Properties predicted by machine learning for materials that may not exist (not simulated directly):

Formula & Method & Remark & Electron barrier [eV] \\
\hline
P63/mmc Cd(10-11) on P-421m AgYTe2(001), fit 2 & ML-r2SCAN+rVV10 with HSE06 band edges & this method failed a lab check & 0.47 \\